Estimates, from a fitted model

For each compound: ML-estimated indentation hardness [HV]; ML-estimated formation enthalpy [eV/atom]
BeCoIrPt is 563 -0.32
Ti₀.₇₆Sc₀.₂₄N is 2339 -1.88
Bi₁.₇₆Sb₀.₂₄Pt is 497 -0.32
Ni₁.₀₄P₀.₈Si₁.₁₃ is 878 -0.39
Si₃Rh₇ is 840 -0.68
CoAlGe is 761 -0.34
Cu₂Zn₀.₅₈Co₀.₄₂SnS₄ is 311 -0.54
Lu0.95Al0.05VO4 is 778 -3.13
Fe₅GeRh₂ (I4/mcm) is 527 -0.19
BNiSb is 984 -0.12
Cr5InP4S12 is 397 -0.66
Ti₀.₈₅V₀.₁₅C is 3240 -0.90